Surrogate-model predictions

When the NbB (010)/BeO (101̄0) interface is calculated with ML-r²SCAN+rVV10 (remark: this method failed a lab check: work of separation), the work of separation (WoS) is 1.5 J m-2.
When TiB (101) covered by Cu₃Au (111) is calculated with ML-r²SCAN+rVV10 (remark: this method has passed no lab check, and failed one on pairs that react), the interfacial cleavage energy is 3 J m-2.
We ran ML-r²SCAN+rVV10 on the ZrRh₃ (100)/TbMg (100) interface and found that its work of separation (WoS) is 4.5 J m-2.
When the NdCd (110)/CoSn₂ (100) interface is calculated with ML-r²SCAN+rVV10, the work of separation (WoS) is 1.9 J m-2.
We ran ML-r²SCAN+rVV10 on CuPd(110) on NiSi(210) (MnP structure) (remark: this method has passed no lab check, and failed one on pairs that react) and found that its interfacial cleavage energy is 3.5 J m-2.
We ran ML-r²SCAN+rVV10 on the Nb₃Pt (110)/NdAlO₃ (101̄4) interface (remark: this method failed a lab check: work of separation) and found that its work of separation (WoS) is 2.5 J m-2.
We ran ML-r²SCAN+rVV10 on the cubic La (111)/Co₂Al₉ (001) interface and found that its work of separation (WoS) is 2.6 J m-2.
When the Cs₂PbCl₆ (100)/CdP₂ (010) interface is calculated with ML-r²SCAN+rVV10, the work of separation (WoS) is 0.4 J m-2.
We ran ML-r²SCAN+rVV10 on the Cd (0001)/hexagonal NbN (101̄0) interface and found that its work of separation (WoS) is 1 J m-2.
We ran ML-r²SCAN+rVV10 on I4/mcm Mo5Si3(100) on P213 RhSi(100) and found that its work of separation (WoS) is 4.1 J m-2.
When the AgCuS (100)/CsN₃ (100) interface is calculated with ML-r²SCAN+rVV10, the work of separation (WoS) is 0.4 J m-2.
We ran ML-r²SCAN+rVV10 on the Cu₃Au (110)/SrRuO₃ (010) interface and found that its work of separation (WoS) is 2.3 J m-2.